Estimated by a model fitted to DFT

Formula & Method & Work of interfacial separation [J/m^2] \\
\hline
I4/mmm Pt2Si(101) on Pm-3m ScAl3(110) & estimated r2SCAN+rVV10 & 3.4 \\
FeSi(100) on top of Ag$_2$SiO$_3$(001) & estimated r2SCAN+rVV10 & 2.3 \\